Sr5Y6GaPd2Au3 (#111) by ML-r2SCAN meta-GGA → single-crystal elastic constant C66 19.9 GPa
C14H7Li4O12Rh (P-1) by ML-r2SCAN+rVV10 → single-crystal elastic constant C66 13.2 GPa
Nb5AlP2 (#140) by ML-r2SCAN meta-GGA → single-crystal elastic constant C66 121.2 GPa
Cu2ZnSnTe2Se2 (#2) by ML-r2SCAN+rVV10 → single-crystal elastic constant C66 21.8 GPa
Rb3La2YS6 (#12) by ML-r2SCAN+rVV10 → single-crystal elastic constant C66 26.6 GPa
Ba2Zn3In5 (#72) by ML-r2SCAN meta-GGA → single-crystal elastic constant C66 31.2 GPa
C11H13CuSO6 (#4) by ML-r2SCAN+rVV10 → single-crystal elastic constant C66 6.3 GPa
C18H14F4I2N2S2 (#2) by ML-r2SCAN+rVV10 → single-crystal elastic constant C66 5.7 GPa
SrSc4Al5 (#123) by ML-r2SCAN meta-GGA → single-crystal elastic constant C66 78.1 GPa
Co4B9Mo3P3N (#115) by ML-r2SCAN meta-GGA → single-crystal elastic constant C66 170.4 GPa
Sn6AgIn5 (#65) by ML-r2SCAN meta-GGA → single-crystal elastic constant C66 5.2 GPa
Sr2AlSn3 (Cm) by ML-r2SCAN meta-GGA → single-crystal elastic constant C66 20.8 GPa